ML estimates

With ML-r2SCAN+U, we obtain for Ni2ScTaO6 [P2_1/c, monoclinic] a predicted band-gap energy of 3.55 eV.
With ML-DFT (r2SCAN), we obtain for KNaS [Pnma, orthorhombic] an isotopically pure average lattice thermal conductivity at 300 K (r2SCAN, BTE) of 2.00 W/(m K).
Calculations on Ba4PdNI2 [P2/m, monoclinic] with ML-hybrid DFT (HSE06) yield a predicted band-gap energy of 0.00 eV.
With ML-DFT (r2SCAN), we obtain for Ti12GaCo3Ni14Pd2 [P4mm, tetragonal] a shear modulus G of 59 GPa.
Calculations on LiS3 [P2_1/c, monoclinic] with ML-hybrid DFT (HSE06) yield a predicted band-gap energy of 2.32 eV.
Calculations on LuSc5Se4 [Immm] with ML-DFT (r2SCAN) yield a shear modulus G of 42.0 GPa.
Calculations on K2VO(P2O7) [P4bm, tetragonal] with ML-r2SCAN+U yield a predicted band-gap energy of 2.77 eV.
With ML-r2SCAN+rVV10, we obtain for amorphous Hf91Ta6La3 oxide (remark: a learned potential made the glass) a material density of 9.34 g/cc.